{"compound": "crystalline Ag3Ti/a-HfO2 interface, with 2 interfacial O atoms per nm²", "method": "ML-r²SCAN", "remark": "a learned potential made the glass; this method failed a lab check", "effective workfunction Φ_eff [eV]": 4.16}
{"compound": "amorphous Si38Li33Sr19Mg10 oxide", "method": "ML-r²SCAN with HSE06's shift", "remark": "a learned potential made the glass; this method failed a lab check", "predicted Tauc gap energy E_T [eV]": 5.93}